Properties predicted by machine learning for real and hypothetical materials.

When Sc-doped Cu at 550 K is calculated with ML-r²SCAN, the free energy change per solute atom on segregation from the bulk to grain boundaries is -0.83 eV. When Sb in an hcp Co matrix (T = 450 K) is calculated with ML-r²SCAN, the free energy change per solute atom on segregation from the bulk to grain boundaries is -0.61 eV. We ran ML-r²SCAN on Mn-doped Al at 550 K and found that its free energy change per solute atom on segregation from the bulk to grain boundaries is -0.10 eV. When Mn-doped Al at 800 K is calculated with ML-r²SCAN, the free energy change per solute atom on segregation from the bulk to grain boundaries is -0.09 eV. We ran ML-r²SCAN on Na-doped Al at 600 K and found that its free energy change per solute atom on segregation from the bulk to grain boundaries is -0.79 eV. We ran ML-r²SCAN on Nb in Ni at 750 K and found that its free energy change per solute atom on segregation from the bulk to grain boundaries is -0.61 eV. We ran ML-r²SCAN on Ru-doped Al at 500 K and found that its free energy change per solute atom on segregation from the bulk to grain boundaries is -0.48 eV. When Sr in Ag at 900 K is calculated with ML-r²SCAN, the free energy change per solute atom on segregation from the bulk to grain boundaries is -0.83 eV. When Li in Ru at 550 K is calculated with ML-r²SCAN, the free energy change per solute atom on segregation from the bulk to grain boundaries is -0.51 eV. When Na in Mo at 850 K is calculated with ML-r²SCAN, the free energy change per solute atom on segregation from the bulk to grain boundaries is -1.12 eV. When Bi in Ag at 650 K is calculated with ML-r²SCAN, the free energy change per solute atom on segregation from the bulk to grain boundaries is -0.32 eV. We ran ML-r²SCAN on B-doped Ru at 800 K and found that its free energy change per solute atom on segregation from the bulk to grain boundaries is -1.60 eV. When Ba in Al at 400 K is calculated with ML-r²SCAN, the free energy change per solute atom on segregation from the bulk to grain boundaries is -2.27 eV. When I in Ir at 450 K is calculated with ML-r²SCAN, the free energy change per solute atom on segregation from the bulk to grain boundaries is -1.83 eV. When Pd-doped Mo at 400 K is calculated with ML-r²SCAN, the free energy change per solute atom on segregation from the bulk to grain boundaries is -1.21 eV. When Tc-doped Cu at 650 K is calculated with ML-r²SCAN, the free energy change per solute atom on segregation from the bulk to grain boundaries is -0.30 eV. When Zr-doped Ni at 650 K is calculated with ML-r²SCAN, the free energy change per solute atom on segregation from the bulk to grain boundaries is -1.13 eV. When Tl-doped Co at 600 K is calculated with ML-r²SCAN, the free energy change per solute atom on segregation from the bulk to grain boundaries is -0.93 eV. We ran ML-r²SCAN on Ba-doped Cu at 700 K and found that its free energy change per solute atom on segregation from the bulk to grain boundaries is -2.29 eV. We ran ML-r²SCAN on Re-doped Ni at 900 K and found that its free energy change per solute atom on segregation from the bulk to grain boundaries is -0.16 eV. We ran ML-r²SCAN on Cd in Ni at 450 K and found that its free energy change per solute atom on segregation from the bulk to grain boundaries is -0.74 eV. When H-doped Au at 850 K is calculated with ML-r²SCAN, the free energy change per solute atom on segregation from the bulk to grain boundaries is -0.12 eV. When Pt-doped Ti at 550 K is calculated with ML-r²SCAN, the free energy change per solute atom on segregation from the bulk to grain boundaries is -0.43 eV. When Zn in Ag at 750 K is calculated with ML-r²SCAN, the free energy change per solute atom on segregation from the bulk to grain boundaries is -0.14 eV. When Ru in Al at 800 K is calculated with ML-r²SCAN, the free energy change per solute atom on segregation from the bulk to grain boundaries is -0.47 eV. When Ru-doped Au at 800 K is calculated with ML-r²SCAN, the free energy change per solute atom on segregation from the bulk to grain boundaries is -0.11 eV. When Au in Al at 500 K is calculated with ML-r²SCAN, the free energy change per solute atom on segregation from the bulk to grain boundaries is -0.45 eV. We ran ML-r²SCAN on Re-doped Pt at 600 K and found that its free energy change per solute atom on segregation from the bulk to grain boundaries is -0.01 eV. When Cr-doped Pd at 600 K is calculated with ML-r²SCAN, the free energy change per solute atom on segregation from the bulk to grain boundaries is -0.06 eV. When Ga-doped Ag at 700 K is calculated with ML-r²SCAN, the free energy change per solute atom on segregation from the bulk to grain boundaries is -0.19 eV. When Sr-doped Rh at 800 K is calculated with ML-r²SCAN, the free energy change per solute atom on segregation from the bulk to grain boundaries is -1.81 eV. We ran ML-r²SCAN on Y-doped Cu at 700 K and found that its free energy change per solute atom on segregation from the bulk to grain boundaries is -1.42 eV.